These notes report only estimates from a machine-learned model of what the named methods would give, not calculations or measurements. Some random noise has been added.

Estimated segregation energy (dopant energy at the best interface site minus that inside the semiconductor) for the LaGe (relaxed from COD 7222537)/Si(001) heterointerface hosting an extra Ag atom between lattice sites (remark: an idealized interface) (estimated r2SCAN): -2.08 eV.
Within estimated r2SCAN, the minimum segregation energy (interface minus semiconductor interior, at the most favourable site) for S at an interstitial site where amorphous TaYO4 meets Si(001) (remark: an idealized interface; a learned potential made the glass) comes to about -3.3 eV.
The estimated HSE06 defect-defect binding energy for Zr at an interstitial site and C occupying one Y site side by side in bixbyite Y2O3 (remark: all defects neutral) is 6.8 eV.
Note on 4H-SiC containing Sc at a site normally held by Si and interstitial Zn as nearest neighbours: binding energy (neutral pair relative to its separate neutral parts, positive if bound) with estimated HSE06 is 3.1 eV.
For substitutional Al placed at the Zr3Cu4Si2-on-Si(110) interface (remark: an idealized interface), the best-site segregation energy expected from estimated r2SCAN is -1.4 eV.
For reference, the estimated r2SCAN+rVV10 film-substrate work of separation (including relaxation, with the impurity remaining on the surface where it is more stable) for Ni(111)/RuO2(100) (rutile structure) with 1/3 ML of F between film and substrate (remark: this method has passed no lab check, and failed one on pairs that react) is 2.38 J/m2.
For an interface holding 7.6 atoms/nm² of Cl between Rh(001) and bixbyite-type In2O3(110) (remark: not checked against measurements), the relaxed work of separation at the estimated r2SCAN level of theory is 0.2 J/m2.
Evaluating the work of separation (relaxed separated slabs minus the joined interface, per unit area, with the impurity on its preferred side) for Au(111) on HfN(110) (rock salt structure) with Cl at 6.9 atoms per nm² where the two meet (remark: not checked against measurements) with estimated r2SCAN gives about 0.1 J/m².
If estimated r2SCAN is used for the Ca(111)-on-Ti-ended Ti2AlC(0001) (211 MAX structure) interface carrying C at 1.71 monolayer coverage (remark: not checked against measurements), the resulting relaxed separation work (lower of the values for leaving the impurity on the film or on the substrate) is about 3.1 J/m².
For a system consisting of Y on Si(110) with S occupying one Si site at the interface (remark: an idealized interface), the estimated r2SCAN best-site segregation energy (interface minus semiconductor interior) is -2.2 eV.
Q: What is the estimated HSE06 binding energy for substitutional Te on the O site directly beside P occupying one Cu site in Cu2O (remark: all defects neutral)? A: about 0.3 eV.
Next is Mg(0001) on ZrC(001) (rock salt structure) with C at a coverage of 0.86 ML trapped beneath the film (remark: this method has passed no lab check, and failed one on pairs that react), where estimated r2SCAN+rVV10 puts the relaxed work of separation (cost per unit area of detaching the film, with the impurity on the more favourable face) at 1.1 J/m2.
Q: What is the estimated HSE06 pair stabilization energy (energy saved by combining two neutral defects into a neutral complex) for one Al atom in place of a host Si atom with Zn occupying one Si site as its nearest neighbour in silicon? A: 0.7 eV.
Estimated r2SCAN+rVV10 puts the relaxed separation work (lower of the values for leaving the impurity on the film or on the substrate) for Ag(111)/Mo5Si3(101) (W5Si3 structure) with a sheet density of 9.6e14 H atoms per cm² between film and substrate (remark: this method has passed no lab check, and failed one on pairs that react) at 1.7 J/m².
